## amorphous B0.7Ca0.3O1.35 on Si
ML-r2SCAN with hybrid band edges results
remark: a learned potential made the glass; this method failed a lab check
conduction band offset (B<sub>0.7</sub>Ca<sub>0.3</sub>O<sub>1.35</sub> relative to Si): 2.57 eV